Estimates for ideal, clean interfaces

When P63/mcm Zr5Si3(10-10) on I4/mmm TaNi2(001) is calculated with ML-predicted r2SCAN+rVV10, the work of separation is 4.4 J/m². We ran ML-predicted r2SCAN+rVV10 on a Nb<sub>3</sub>B<sub>2</sub>(110) (P4/mbm)/CaBr<sub>2</sub>(010) (Pnnm) junction (remark: this method failed a lab check: work of separation) and found that its work of separation is 1 J/m². When a SrSe(100) (Fm-3m)/GaS(0001) (P6<sub>3</sub>/mmc) junction is calculated with ML-predicted r2SCAN+rVV10, the work of separation is 0.3 J/m². We ran ML-predicted r2SCAN+rVV10 on a TaIr<sub>3</sub>(111) (Pm-3m)/TaO<sub>2</sub>(100) (P4<sub>2</sub>/mnm) junction and found that its work of separation is 3.1 J/m². When the NaF(110)–Fe(110) interface is calculated with ML-predicted r2SCAN+rVV10 (remark: this method failed a lab check: a work of adhesion's change between two substrates), the work of separation is 0.8 J/m². We ran ML-predicted r2SCAN+rVV10 on a LiTl(111) (Pm-3m)/Zr(0001) (P6<sub>3</sub>/mmc) junction and found that its work of separation is 2.1 J/m². When a PtTe(0001) (R-3m)/NiCl<sub>2</sub>(0001) (R-3m) junction is calculated with ML-predicted r2SCAN+rVV10 (remark: this method failed a lab check: work of separation), the work of separation is 0.3 J/m². We ran ML-predicted r2SCAN+rVV10 on a Ru<sub>7</sub>B<sub>3</sub>(10-10) (P6<sub>3</sub>mc)/RuB<sub>2</sub>(001) (Pmmn) junction and found that its work of separation is 5.2 J/m². We ran ML-predicted r2SCAN+rVV10 on a MgSc<sub>2</sub>S<sub>4</sub>(100) (Fd-3m)/HfZrO<sub>4</sub>(001) (P-1) [baddeleyite (001)] junction and found that its work of separation is 1.5 J/m². When a Cd(0001) (P6<sub>3</sub>/mmc)/Nd<sub>2</sub>O<sub>2</sub>S(0001) (P-3m1) junction is calculated with ML-predicted r2SCAN+rVV10 (remark: this method failed a lab check: work of separation), the work of separation is 0.6 J/m². We ran ML-predicted r2SCAN+rVV10 on a Co<sub>2</sub>MnSn(111) (Fm-3m)/YGa<sub>2</sub>(11-20) (P6/mmm) junction and found that its work of separation is 3.8 J/m². When Pm-3m ZrIr3(100) on Fddd TiSi2(111) is calculated with ML-predicted r2SCAN+rVV10, the work of separation is 5.2 J/m².